Machine-learning estimates, not calculations

{"formula": "cubic cesium tellurium bromide (111)/rhombohedral cadmium chloride (0001) interface", "xc": "ML-predicted r2SCAN+rVV10", "interface separation energy [J/m^2]": 0.2}